Approximate values from a learned model (not first-principles results)

crystal; symmetry; theory; shear modulus [GPa]
orthorhombic Rb2LiSb; Cmcm; ML-r2SCAN+rVV10; 7.1